Estimates for ideal, clean interfaces

Q: What does ML-r²SCAN+rVV10 give for Pm-3m CoAl(110) on Pbam Bi2Al4O9(100) (remark: this method failed a lab check: work of separation)?
A: The work of separation is 0.4 J m-2.

Task: estimate the ML-r²SCAN+rVV10 result for P-3m1 La2O2S(0001) on P-3m1 La2O3(01-11).
Answer: work of separation 1.4 J m-2

Task: estimate the ML-r²SCAN+rVV10 result for W(100) [Im-3m] on NiAl(110) [Pm-3m].
Answer: work of separation 4.2 J m-2

Task: estimate the ML-r²SCAN+rVV10 result for Ta5Si3(101) [I4/mcm] on Ta2O5(100) [C2/c] (remark: this method failed a lab check: work of separation).
Answer: work of separation 2.3 J m-2

Q: What does ML-r²SCAN+rVV10 give for LuRh2(100) [Fd-3m] on HfZrO4(001) [P-1] [baddeleyite (001)] (remark: this method failed a lab check: work of separation)?
A: The work of separation is 2.3 J m-2.

Q: What does ML-r²SCAN+rVV10 give for SrGa4(112) [I4/mmm] on PaAs2(001) [P4/nmm]?
A: The work of separation is 1 J m-2.

Q: What does ML-r²SCAN+rVV10 give for HfS2(0001) [P-3m1] on RuAs2(010) [Pnnm]?
A: The work of separation is 0.4 J m-2.

Task: estimate the ML-r²SCAN+rVV10 result for LaPd3(110) [Pm-3m] on Au(100) [Fm-3m].
Answer: work of separation 2.9 J m-2

Task: estimate the ML-r²SCAN+rVV10 result for Cu(111) [Fm-3m] on Li2S(110) [Fm-3m] (remark: this method failed a lab check: work of separation).
Answer: work of separation 1 J m-2

Task: estimate the ML-r²SCAN+rVV10 result for MgI2(0001) [P-3m1] on Gd3GaO6(110) [Cmc2_1].
Answer: work of separation 0.2 J m-2

Task: estimate the ML-r²SCAN+rVV10 result for Ni3B(010) [Pnma] on Cr3C(001) [Pnma].
Answer: work of separation 5.5 J m-2

Q: What does ML-r²SCAN+rVV10 give for a Ti(0001) coating on Y-terminated YB2(0001) (remark: this method has passed no lab check, and failed one on pairs that react)?
A: The work of separation is 2.8 J m-2.

Task: estimate the ML-r²SCAN+rVV10 result for TaO2(100) [P4_2/mnm] on NaCl(100) [Fm-3m] (remark: this method failed a lab check: work of separation).
Answer: work of separation 0.4 J m-2

Q: What does ML-r²SCAN+rVV10 give for Zr2Ni(110) [I4/mcm] on ScS(100) [Fm-3m]?
A: The work of separation is 1.9 J m-2.

Task: estimate the ML-r²SCAN+rVV10 result for a Na(110) coating on Li3PO4(110) (remark: this method failed a lab check: a work of adhesion's change between two substrates).
Answer: work of separation 0.4 J m-2

Task: estimate the ML-r²SCAN+rVV10 result for In(110) [I4/mmm] on BiS2(10-1) [C2/m] (remark: this method failed a lab check: work of separation).
Answer: work of separation 0.8 J m-2

Q: What does ML-r²SCAN+rVV10 give for P4/mmm TaRu(101) on Fm-3m BaTe(100) (remark: this method failed a lab check: work of separation)?
A: The work of separation is 1.1 J m-2.

Q: What does ML-r²SCAN+rVV10 give for BaNb4O6(001) [P4/mmm] on CaMg2As2(10-11) [P-3m1] (remark: this method failed a lab check: work of separation)?
A: The work of separation is 1.3 J m-2.

Task: estimate the ML-r²SCAN+rVV10 result for CsN3(100) [I4/mcm] on TlInS2(0001) [P6_3/mmc].
Answer: work of separation 0.3 J m-2

Q: What does ML-r²SCAN+rVV10 give for Im-3m Na(100) on I4/mmm TiGa3(001)?
A: The work of separation is 1 J m-2.

Q: What does ML-r²SCAN+rVV10 give for ZnO(0001)B [P6_3mc] on Th3N4(0001) [R-3m]?
A: The work of separation is 1.9 J m-2.

Task: estimate the ML-r²SCAN+rVV10 result for Ca4P2O(001) [I4/mmm] on MgF2(100) [P4_2/mnm].
Answer: work of separation 0.9 J m-2

Task: estimate the ML-r²SCAN+rVV10 result for BaCu2S2(100) [Pnma] on ThO2(111) [Fm-3m].
Answer: work of separation 1 J m-2

Q: What does ML-r²SCAN+rVV10 give for YNi2(110) [Fd-3m] on Cr2O3(01-12) [R-3c] (remark: this method failed a lab check: work of separation)?
A: The work of separation is 3.3 J m-2.

Q: What does ML-r²SCAN+rVV10 give for Ti3InN(110) [Pm-3m] on CuAl(001) [C2/m]?
A: The work of separation is 3.7 J m-2.

Q: What does ML-r²SCAN+rVV10 give for Sn(101) [I4_1/amd] on VH2(111) [Fm-3m]?
A: The work of separation is 1.2 J m-2.

Q: What does ML-r²SCAN+rVV10 give for PtSb(10-11) [P6_3/mmc] on CaF2(110) [Fm-3m] (remark: this method failed a lab check: work of separation)?
A: The work of separation is 0.5 J m-2.

Task: estimate the ML-r²SCAN+rVV10 result for CaTe(100) [Fm-3m] on Ba2PCl(10-14) [R-3m].
Answer: work of separation 0.9 J m-2

Task: estimate the ML-r²SCAN+rVV10 result for Im-3m Mo(110) on I41/amd Sn(100).
Answer: work of separation 3.3 J m-2

Q: What does ML-r²SCAN+rVV10 give for Pm-3m FeCo(110) on I4/mmm NbPd3(112)?
A: The work of separation is 4.2 J m-2.

Task: estimate the ML-r²SCAN+rVV10 result for NiSi(011) [Pnma] on WC(10-10) [P-6m2].
Answer: work of separation 3.1 J m-2

Q: What does ML-r²SCAN+rVV10 give for CaCd2Sb2(01-11) [P-3m1] on C(111) [Fd-3m]?
A: The work of separation is 2.2 J m-2.